* SrMnCoSi2 in P63mc: ML-r2SCAN square root of the mean-square Fermi velocity 3.77 ×10⁵ m/s
* Nb₂AlIr in Ama2: ML-r2SCAN square root of the mean-square Fermi velocity 4.15 ×10⁵ m/s
* Y₃PtGa₁₂ in P4/mmm: ML-r2SCAN square root of the mean-square Fermi velocity 7.55 ×10⁵ m/s
* ordered NiGeTe₁.₅Se₁.₅Au in P4/mmm: ML-r2SCAN+rVV10 square root of the mean-square Fermi velocity 4.94 ×10⁵ m/s
* AlCr₂GeTe₂IrRh in P1: ML-r2SCAN square root of the mean-square Fermi velocity 2.42 ×10⁵ m/s
* Y₂PdGe in Fm3̄m: ML-r2SCAN+rVV10 square root of the mean-square Fermi velocity 5.25 ×10⁵ m/s
* Zr3Mn2IrSn3 in P-62m: ML-r2SCAN square root of the mean-square Fermi velocity 2.65 ×10⁵ m/s
* Ta4W3Mn in P4/mmm: ML-r2SCAN square root of the mean-square Fermi velocity 6.69 ×10⁵ m/s
* Ti₄ZnRu₃ in P4/mmm: ML-r2SCAN square root of the mean-square Fermi velocity 3.88 ×10⁵ m/s
* Ca2YSbSe2O2 in R-3m: ML-r2SCAN+rVV10 square root of the mean-square Fermi velocity 5.66 ×10⁵ m/s
* Sc₂Zn₃Rh₃ in I4̄m2: ML-r2SCAN square root of the mean-square Fermi velocity 5.27 ×10⁵ m/s
* Pd₂MgSn₈ in C2/m: ML-r2SCAN square root of the mean-square Fermi velocity 7.04 ×10⁵ m/s
* Tl6Ga5Ag5 in P63/mcm: ML-r2SCAN square root of the mean-square Fermi velocity 7.27 ×10⁵ m/s
* Sc₂RhGaY₄ in Amm2: ML-r2SCAN square root of the mean-square Fermi velocity 1.94 ×10⁵ m/s
* MnCo₉H₇ in P6/m: ML-r2SCAN square root of the mean-square Fermi velocity 2.87 ×10⁵ m/s
* Sc₄MnFeCo₁₇Rh in Amm2: ML-r2SCAN square root of the mean-square Fermi velocity 2.48 ×10⁵ m/s
* TiCo₃Ni₂Pt₂ in F4̄3m: ML-r2SCAN square root of the mean-square Fermi velocity 3.00 ×10⁵ m/s
* Sc₆Ni₅Al in Cmmm: ML-r2SCAN square root of the mean-square Fermi velocity 4.44 ×10⁵ m/s
* V₂InPd₂Pt in Pmc2₁: ML-r2SCAN square root of the mean-square Fermi velocity 2.17 ×10⁵ m/s
* Y6Sb3PSe2 in C2/m: ML-r2SCAN+rVV10 square root of the mean-square Fermi velocity 6.98 ×10⁵ m/s
* Y₄Sn₂Sb in I4̄2d: ML-r2SCAN square root of the mean-square Fermi velocity 2.03 ×10⁵ m/s
* SrCa₂Rh in Cmcm: ML-r2SCAN square root of the mean-square Fermi velocity 4.41 ×10⁵ m/s
* YPt2Al5 in Immm: ML-r2SCAN square root of the mean-square Fermi velocity 7.9 ×10⁵ m/s
* Sc₃Cr₂Ge₄ in C2/m: ML-r2SCAN square root of the mean-square Fermi velocity 2.20 ×10⁵ m/s